A fitted model's guesses for known or invented materials

crystal; symmetry; theory; average electron effective mass [m₀]
InRa2O3Cl; P4/nmm; ML-r²SCAN; 0.33